compound & symmetry & system & functional & remark & result \\
\hline
Mo₃Ba in contact with hafnium oxide & - & - & ML-DFT (r2SCAN) & a learned potential made the glass & ideal work of separation with unrelaxed surfaces 2.20 J m-2 \\
Hf & P6₃/mmc & Zn at infinite dilution & ML-DFT (r2SCAN) & - & solution energy E_sol (elemental solute reference) 0.03 eV \\
titanium vanadium silicide (TiV₂Si₂) & P4/mbm & Va_Si⁰ defect, Si-rich & ML-DFT (r2SCAN) & - & E_form 3.20 eV \\
BCsO₈P₂Zn & P1̄ & - & ML-DFT (r2SCAN) & without LO-TO splitting & highest-frequency Γ mode without LO–TO splitting 1289 1/cm \\
sodium oxide (111) on silver indium sulfide (101) & - & - & ML-r2SCAN+rVV10 with HSE06 band edges & - & VBO (film relative to the substrate) 0.11 eV \\
Hf3Mg14Al4SnRh3 & Cm & (010) surface & ML-DFT (r2SCAN) & - & work function 3.67 eV \\
I41/a SrMoO4(112) on I-42d CuInSe2(110), fit 2 & - & - & ML-r2SCAN+rVV10 with HSE06 band edges & - & VBO (film relative to the substrate) -3.50 eV \\
filled skutterudite P₁₂Ru₄Tb & - & (100)-oriented surface & ML-DFT (r2SCAN) & - & work function 4.77 eV \\
Pd & Fm-3m & dilute Li solute & ML-DFT (r2SCAN) & - & solution energy E_sol (elemental solute reference) -1.14 eV \\
amorphous Al60Si19N14W7 oxide & - & - & ML-DFT (r2SCAN) & a learned potential made the glass & low-frequency dielectric constant 7.43 \\
a-In₂₇Se₄₀S₃₃ (at.%) & - & - & ML-r2SCAN+rVV10 & a learned potential made the glass & mass density (ρ) 4.52 g/cm³ \\
CaEr2O4 & Pnma & - & ML-DFT (r2SCAN) & 4f levels left out & estimated energy gap 4.27 eV \\